Neural-network predictions for materials that may not exist (not simulated directly)

Within ML-r2SCAN+rVV10, Ca3(SeO4)Se2 (Cmc2_1, no. 36) is found to have a net spin moment of 0.000 μB/atom.